Estimated by a model fitted to DFT

Crystal & Space group & System & Method & Remark & Result \\
\hline
monoclinic ZrO2 & - & Ti on the Zr sublattice with the Sn_Zr substitutional defect as its nearest neighbour & ML-HSE06 & shallow levels aren't counted & -1/-3 charge-state transition energy above the VBM 4.29 eV \\
4H-SiC & P63mc & Mn_i defect directly beside the Cl_C substitutional defect & ML-estimated HSE06 & shallow levels aren't counted & location of ε(+2/+1) above the valence band edge 2.14 eV \\
polar orthorhombic HfO2 & - & nearest-neighbour configuration of Br at a site normally held by O and Y on the Hf sublattice & surrogate HSE06 & shallow levels aren't counted & position of the 0/-2 level above the VBM 5.33 eV \\
InGaZnO4 & P2/m & La replacing a Ga atom paired with Re in place of one In atom, an ordered alloy & ML-estimated HSE06 & - & stabilization energy of the pair in La_Ga(0) + Re_In(+3) → La_Ga–Re_In(+3) 0.19 eV \\
Al2O3 & C2/m & Sb migration by the interstitial mechanism, θ-phase, charge +3 & ML-r2SCAN & - & activation energy for migration 1.32 eV \\
diamond & - & nearest-neighbour pair of one Be atom in place of a host C atom and Cd at a site normally held by C & ML-predicted HSE06 & shallow levels aren't counted & CBM-referenced depth of ε(+1/0) 4.5 eV \\
wurtzite AlN & - & As on the Al site next to a missing N atom & ML-predicted HSE06 & shallow levels aren't counted & ε(-2/-3) − E_V 5.39 eV \\
wurtzite GaN & P63mc & S at a N site paired with Te replacing a N atom & ML-HSE06 & - & complex binding energy with E_F at the conduction band's bottom -0.39 eV \\